Surrogate-model predictions

ML-predicted r²SCAN+rVV10 run on cubic NbC(100)/hexagonal WSe2(0001) stack (remark: this method failed a lab check: work of separation) finished: ideal work of separation (W_sep) = 0.6 J/m^2
ML-predicted r²SCAN+rVV10 run on Fd-3m ZrW2(110) on F-43m ScNiBi(110) (remark: this method failed a lab check: work of separation) finished: ideal work of separation (W_sep) = 3.2 J/m^2
ML-predicted r²SCAN+rVV10 run on rhombohedral Ni3C(10-14)/hexagonal Zr5Ge3(10-10) stack finished: ideal work of separation (W_sep) = 4.4 J/m^2
ML-predicted r²SCAN+rVV10 run on B2 TmTl(100)/hexagonal AuSn(10-10) stack finished: ideal work of separation (W_sep) = 2.5 J/m^2
ML-predicted r²SCAN+rVV10 run on Rh(001)/Ti-terminated Ti3AlC2(0001) (312 MAX type) interface (remark: this method has passed no lab check, and failed one on pairs that react) finished: separation work = 6.3 J/m^2
ML-predicted r²SCAN+rVV10 run on orthorhombic BiTi8O7(010)/hexagonal WB2(0001) stack finished: ideal work of separation (W_sep) = 3.5 J/m^2
ML-predicted r²SCAN+rVV10 run on hexagonal MgTe(10-10)/orthorhombic ZnSb(001) stack finished: ideal work of separation (W_sep) = 0.3 J/m^2
ML-predicted r²SCAN+rVV10 run on Pnnm PtGe2(110) on P63/mmc Pt2B(10-10) finished: ideal work of separation (W_sep) = 2.2 J/m^2
ML-predicted r²SCAN+rVV10 run on P-3m1 SiTe2(0001) on F-43m AgI(100) (remark: this method failed a lab check: work of separation) finished: ideal work of separation (W_sep) = 0.3 J/m^2
ML-predicted r²SCAN+rVV10 run on cubic LaMg(110)/Pu2C3-type Y2C3(110) stack finished: ideal work of separation (W_sep) = 2 J/m^2
ML-predicted r²SCAN+rVV10 run on Fm-3m Co(100) on Pnma Na2S5(011) (remark: this method failed a lab check: work of separation) finished: ideal work of separation (W_sep) = 2.5 J/m^2
ML-predicted r²SCAN+rVV10 run on F-43m TmNiSb(100) on P4/nmm PrOI(001) finished: ideal work of separation (W_sep) = 0.5 J/m^2
ML-predicted r²SCAN+rVV10 run on β-Co(110)/cubic TbHg(110) stack finished: ideal work of separation (W_sep) = 3.1 J/m^2
ML-predicted r²SCAN+rVV10 run on cubic YPd3(110)/tetragonal Ir3Si(001) stack finished: ideal work of separation (W_sep) = 3.8 J/m^2
ML-predicted r²SCAN+rVV10 run on cubic Co2MnSi(111)/cubic PdCu3(111) stack finished: ideal work of separation (W_sep) = 3.3 J/m^2
ML-predicted r²SCAN+rVV10 run on Mn5Si3-type Y5Si3(10-10)/rock-salt NbN(100) stack finished: ideal work of separation (W_sep) = 2.1 J/m^2